Surrogate-model predictions

cubic In<sub>2</sub>O<sub>3</sub>, yttrium on the indium site next to a vanadium interstitial; ML-HSE06; E<sub>b</sub> (positive = bound) for Fermi level at the host's own trapped hole's level 0.11 eV
baddeleyite-type HfO2, first-neighbour pair formed by Ba on the Hf sublattice and the Ni_i defect; ML-HSE06; energy gain upon Ba_Hf(0) + Ni_i(+2) → Ba_Hf–Ni_i(+2) 0.75 eV